Estimates, from a fitted model

Columns: ML-estimated longitudinal wave velocity [km/s]; ML-estimated formation enthalpy [eV/atom]; ML-estimated point of fusion [kelvin]; ML-estimated heat conductivity [W/(cm K)]
Mg₁.₈₈Ba₀.₁₂Ge₀.₄₉Mn₀.₅Bi₀.₀₁, 5.3 -0.21 1100 0.0140
As4 Ba3 In1 Na3, 3.6 -0.91 1300 0.0110
Ca3 Ce2 Na3 Sb9 V2, 3.6 -0.77 1300 0.0113
TbTlBr4, 2.3 -1.74 830 0.00481
Ti2AlC0.46N0.54, 9 -1.00 2300 0.309
Eu1 S10, 3.2 -0.49 580 0.0133
Ba2BeAs2, 3.8 -1.02 1600 0.0136
Cd1 Fe6 Si6 (P6/mmm, no. 191), 7.0 -0.28 1400 0.0378
Al2 Ga2 Mn3, 5.4 -0.25 1200 0.079
Ge1 Sb1 Zn1, 4.0 -0.06 730 0.091
Si0.99Al0.01C1.017B0.015, 12 -0.32 2600 1.47
C5 Co4 Mn2 Si1, 7.1 -0.04 1500 0.076
Ca1 Cd3 Na1 Sb3, 3.2 -0.44 1000 0.0115
Ge3 W5, 4.9 0.03 2100 0.088
Rh1 Sb1 Ta1, 4.5 -0.41 1700 0.0500
Ge1 Hg1 S5 Tl4, 2.4 -0.38 780 0.00357
Ba₀.₉₂Ni₄Sb₃.₇₇Sn₈.₂₃, 4.1 -0.33 1000 0.196
Os0.96Ru0.04, 5.8 -0.03 3200 0.95
Cu₀.₂₅Ag₀.₇₅, 3.9 0.03 1200 3.43
Al2 As4 Sr3, 4.5 -1.08 1600 0.0190
Mg2Si0.49Sn0.425Ge0.075Bi0.01, 6.0 -0.26 1200 0.0313
Co5 Fe3 O12, 7.5 -1.49 1700 0.095
Ca2 Cu1 O6 W1, 6.1 -2.53 2000 0.0250
Mn₂Si₀.₃Ge₀.₇O₄, 6.3 -2.22 1600 0.0293
EuIrP3, 4.9 -1.02 1700 0.053
Ge1 Te3 V1 (R-3, no. 148), 3.0 -0.34 1000 0.0149
S5 Sc6, 6.9 -1.94 2100 0.160
HfCo₀.₂₆Ni₀.₇₄Sb, 4.6 -0.68 1800 0.097
Ge1 O2 Ti3, 6.9 -2.04 2000 0.080
O9 Ru2 Sm1 Sr3, 5.7 -2.51 1900 0.0183